At the ML-r²SCAN level, intermetallic MnV<sub>2</sub>Ga<sub>4</sub> in P4/mmm shows an atomisation energy per atom of 3.63 eV atom⁻¹.
At the ML-r²SCAN level, Y3Rh4 in I4/mmm shows a θ<sub>Debye</sub> of 279 K.
According to ML-r²SCAN, intermetallic RhW<sub>7</sub> in P4/mmm has an intensity reflection coefficient at 550 nm of 57.6 %.
According to ML-HSE, interstitial H in Sn2PoSe6 in P-6m2 (remark: further charges may be stable) has a donor ionization energy (+/0) of 0.01 eV.
According to ML-r²SCAN, a neutral Mg vacancy in Mg14Au13 in Pm-3m has a change in net magnetic moment per vacancy of 0.000 μ_B.
According to ML-r²SCAN, PoSe<sub>3</sub>O<sub>9</sub> in Cc has an atomisation energy per atom of 3.39 eV atom⁻¹.
At the ML-r²SCAN+rVV10 level, BaZn2InNiSb2Pd in P4/mmm shows a calculated density of 7.46 g/cm3.
According to ML-r²SCAN shifted to the HSE06 gap, Nd<sub>6</sub>N<sub>3</sub>S<sub>4</sub>Br in Pnma has an absorption threshold for vertical transitions at α = 1 μm⁻¹ of 2.40 eV.